Surrogate-model predictions

At the ML-estimated r2SCAN+rVV10 level, a film of Ti(0001) on KCl(001) (rock salt type) (remark: this method failed a lab check: a work of adhesion's change between two substrates) shows a work of separation of 0.53 J/m².
At the ML-estimated r2SCAN+rVV10 level, SrZnO$_2$(101) with a HfSi(001) overlayer (remark: this method failed a lab check: work of separation) shows a work of separation of 1.57 J/m².
At the ML-estimated r2SCAN+rVV10 level, BeF$_2$(01$\bar{1}$1) with a RbNdO$_2$(0001) overlayer shows a work of separation of 0.46 J/m².
At the ML-estimated r2SCAN+rVV10 level, InPO$_4$(011) with a Cr(100) overlayer (remark: this method failed a lab check: work of separation) shows a work of separation of 1.99 J/m².
At the ML-estimated r2SCAN+rVV10 level, Ru(10$\bar{1}$0) with a TaRu(101) overlayer shows a work of separation of 5.65 J/m².
At the ML-estimated r2SCAN+rVV10 level, R-3m RbLuO2(10-14) on R-3m YOF(0001) shows a work of separation of 0.54 J/m².
According to ML-estimated r2SCAN+rVV10, YPt$_2$(110) with a Zr$_3$Ge(100) overlayer has a work of separation of 3.77 J/m².
According to ML-estimated r2SCAN+rVV10, Si$_3$Ge(210) [diamond structure (310)] with a Mo(110) overlayer (remark: this method failed a lab check: work of separation) has a work of separation of 3.59 J/m².
According to ML-estimated r2SCAN+rVV10, MnPt(110) with a Mo$_3$Ge(100) overlayer has a work of separation of 3.67 J/m².
At the ML-estimated r2SCAN+rVV10 level, Pmmn RuB2(100) on Im-3m Ta(100) shows a work of separation of 4.94 J/m².
According to ML-estimated r2SCAN+rVV10, NbIr(110) with a PtSb(10$\bar{1}$0) overlayer has a work of separation of 3.22 J/m².
According to ML-estimated r2SCAN+rVV10, PtCoO$_2$(01$\bar{1}$2) with a ZrC(100) overlayer has a work of separation of 1.89 J/m².